Surrogate-model predictions

compound	space group	system	method	remark	result
cubic calcium difluoride	-	Si-on-F substitution complexed with a Mn-on-Ca substitution	ML-DFT-HSE06	shallow levels aren't counted	(+2/+1) CTL below the CBM 5.3 eV
beta-Si3N4	P63/m	Al on Si's site next to Al on Si's site	estimated DFT-HSE06	shallow levels aren't counted	(−1/−2) CTL below the CBM 4.2 eV
bixbyite yttrium sesquioxide	-	Sn-on-Y substitution complexed with a C-on-O substitution	ML-estimated DFT-HSE06	shallow levels aren't counted	(+7/+5) CTL below the CBM 4.35 eV
monoclinic ZrO2	P21/c	N on O's site next to interstitial K	ML-DFT-HSE06	shallow levels aren't counted	(+6/+5) CTL below the CBM 4.4 eV
wurtzite gallium mononitride	P63mc	interstitial Cr atom complexed with a F-on-N substitution	surrogate DFT-HSE06	shallow levels aren't counted	(+3/+2) CTL below the CBM 1.94 eV
monoclinic gallium sesquioxide	-	Ga interstitial complexed with a Ti-on-Ga substitution	ML-DFT-HSE06	shallow levels aren't counted	(+4/+3) CTL below the CBM 1.98 eV
ceria (ceric oxide)	-	O vacancy complexed with an Al-on-Ce substitution	surrogate DFT-HSE06	shallow levels aren't counted	(+2/+1) CTL below the CBM 2.73 eV
4H-SiC	P63mc	Ti on Si's site next to Ti on Si's site	ML-DFT-HSE06	shallow levels aren't counted	(0/−1) CTL below the CBM 0.29 eV
diamond cubic elemental silicon	Fd-3m	substitutional O complexed with substitutional As	ML-predicted DFT-HSE06	shallow levels aren't counted	(+1/0) CTL below the CBM 0.43 eV
wurtzite aluminium nitride	-	P-on-Al substitution complexed with a Fe-on-Al substitution	ML-DFT-HSE06	shallow levels aren't counted	(+2/+1) CTL below the CBM 3.5 eV
baddeleyite-type hafnium(IV) oxide	-	La-on-Hf substitution complexed with a B-on-Hf substitution	ML-estimated DFT-HSE06	shallow levels aren't counted	(0/−1) CTL below the CBM 4.24 eV
α-germanium	-	interstitial O atom complexed with substitutional Br	estimated DFT-HSE06	shallow levels aren't counted	(+3/+2) CTL below the CBM 0.63 eV